In place of calculations or measurements, all entries below give a machine-learned model's estimate of what the named method would yield. Some random noise has been added.

Entry for one Mn atom in an interstitial position in the interfacial region of NiGe/Ge(100) (remark: an idealized interface): ML-estimated r²SCAN bulk-to-interface transfer energy (dopant energy at the best interface site minus that in the semiconductor) = -2.4 eV.
In this work, the binding energy (positive if they attract) (between neutral defects) for Sb on O's site next to interstitial Cr in cubic Sc2O3 (Ia-3) at the ML-estimated HSE level is 2.5 eV.
The ML-estimated HSE value of the complex binding energy (isolated defects minus complex) for neutral pair from neutral constituents for a Cl-vacancy complex in C (No. 227) is 10.8 eV.
For the binding energy (positive means attraction) for neutral defects of the Pdᵢ-Hfᵢ complex in zinc-blende SiGe (alloy in an ordered configuration), ML-estimated HSE yields about 1.3 eV.
As for Ta(110)/Al<sub>2</sub>O<sub>3</sub>(11-20) (corundum structure) with N at 14.1 atoms per nm² between film and substrate (remark: this method failed a lab check: a work of adhesion's change between two substrates), the relaxed work of separation with ML-estimated r2SCAN+rVV10 comes out at 2.1 J m⁻².
As for Cd on Si's site next to Se on Ge's site in zinc-blende SiGe (F-43m, an ordered alloy), the E_bind (isolated defects minus complex) for neutral defects with ML-estimated HSE comes out at 2.3 eV.
System: Be on a host lattice site at the junction of YAs and SiGe(100) (remark: an idealized interface); functional: ML-estimated r²SCAN; interface segregation energy: -2.43 eV.
ML-estimated r²SCAN predicts the interfacial dopant segregation energy for substitutional N at the interface between YIn<sub>3</sub> (relaxed from COD 1539399) and Si(100) (remark: an idealized interface) to be -2.58 eV.
Here the interface segregation energy (referenced to the dopant inside the semiconductor, negative if the best interface site attracts it) for one O atom in an interstitial position at the junction of TaSi<sub>2</sub> (CrSi2 type) and Ge(110) (remark: an idealized interface) is given by ML-estimated r²SCAN as about -1.6 eV.
For the Zn_i-Ta_Si associate in zinc-blende GeSi (atomically ordered alloy), we find the ML-estimated HSE binding energy (positive if they attract) (between neutral defects) to be 3.0 eV.
The segregation energy (negative when the best interface site is more stable than a site inside the semiconductor) that ML-estimated r²SCAN assigns to a substitutional Ge atom where amorphous CaO meets Si(100) (remark: an idealized interface; a learned potential made the glass) is -0.2 eV.
Result for an extra Zr atom between lattice sites located at the Si(110)/LaGe (relaxed from COD 7222537) boundary (remark: an idealized interface), ML-estimated r²SCAN level, minimum segregation energy (interface minus semiconductor interior, at the most favourable site): -2.67 eV.
The short answer is that the ML-estimated HSE binding energy (neutral defects, energy cost of separating the pair) for a defect pair of a substitutional phosphorus impurity at the nitrogen site and a substitutional antimony impurity at the aluminum site in wurtzite aluminium nitride is 1.5 eV.
Here the interfacial segregation energy for a substitutional Sn atom in the interfacial region of RhGe (MnP type)/Ge(100) (remark: an idealized interface) is given by ML-estimated r²SCAN as about -0.6 eV.
